| Formula | Functional | Remark | Effective work function [eV] |
|---|---|---|---|
| crystalline MoMnN₂/Al₂O₃ stack | ML-r2SCAN | a learned potential made the glass; this method failed a lab check | 3.87 |
| Sb/Al₂O₃ stack | ML-r2SCAN | a learned potential made the glass; this method failed a lab check | 4.48 |
| MoRe/Al₂O₃ stack, interfacial oxygen 4.5 nm⁻² | ML-r2SCAN | a learned potential made the glass; this method failed a lab check | 4.64 |
| crystalline WZrC₂/HfSiO₄ stack, interfacial oxygen 2 nm⁻² | ML-r2SCAN | a learned potential made the glass; this method failed a lab check | 5.10 |
| V₃Ni/Al₂O₃ stack | ML-r2SCAN | a learned potential made the glass; this method failed a lab check | 4.03 |
| largely disordered Al₃Pt/SiO₂ stack | ML-r2SCAN | a learned potential made the glass; this method failed a lab check | 3.86 |
| largely disordered MoLu/ZrO₂ stack | ML-r2SCAN | a learned potential made the glass; this method failed a lab check | 3.53 |
| largely disordered ZrTi on amorphous HfO2 | ML-r2SCAN | a learned potential made the glass; this method failed a lab check | 3.58 |
| crystalline NbTaC₂/HfO₂ stack | ML-r2SCAN | a learned potential made the glass; this method failed a lab check | 4.00 |
| BaAl/SiO₂ stack | ML-r2SCAN | a learned potential made the glass; this method failed a lab check | 2.79 |
| Nb₃Ir/ZrO₂ stack, interfacial oxygen 7 nm⁻² | ML-r2SCAN | a learned potential made the glass; this method failed a lab check | 4.14 |
| ReY/SiO₂ stack | ML-r2SCAN | a learned potential made the glass; this method failed a lab check | 3.15 |
| crystalline NiW on amorphous Al2O3 with 4.5 O/nm² between them | ML-r2SCAN | a learned potential made the glass; this method failed a lab check | 4.70 |
| crystalline CuHf on amorphous HfO2 | ML-r2SCAN | a learned potential made the glass; this method failed a lab check | 3.59 |
| Mo₃Ti/HfO₂ stack | ML-r2SCAN | a learned potential made the glass; this method failed a lab check | 3.78 |
| Co₃Fe/SiO₂ stack | ML-r2SCAN | a learned potential made the glass; this method failed a lab check | 4.21 |
| largely disordered MoTl/Al₂O₃ stack | ML-r2SCAN | a learned potential made the glass; this method failed a lab check | 3.96 |
| crystalline Ir₃Os/ZrO₂ stack, interfacial oxygen 2 nm⁻² | ML-r2SCAN | a learned potential made the glass; this method failed a lab check | 5.16 |
| SbNb/Al₂O₃ stack | ML-r2SCAN | a learned potential made the glass; this method failed a lab check | 4.64 |
| Nb₃Pt/ZrO₂ stack, interfacial oxygen 2 nm⁻² | ML-r2SCAN | a learned potential made the glass; this method failed a lab check | 3.95 |
| Sn₃Pd/SiO₂ stack | ML-r2SCAN | a learned potential made the glass; this method failed a lab check | 4.22 |
| Ba3W on amorphous SiO2 | ML-r2SCAN | a learned potential made the glass; this method failed a lab check | 2.81 |
| Ti₃Al/ZrO₂ stack, interfacial oxygen 7 nm⁻² | ML-r2SCAN | a learned potential made the glass; this method failed a lab check | 3.70 |
| largely disordered CdTc/HfO₂ stack | ML-r2SCAN | a learned potential made the glass; this method failed a lab check | 3.94 |